Q: What does ML-r2SCAN give for Mg₁₂Ti₁₀Ga₉Fe₆Ag₆ (I4̄m2)?
A: The product of electrical resistivity ρ and carrier mean free path λ is 40.5 ×10⁻¹⁶ Ω m².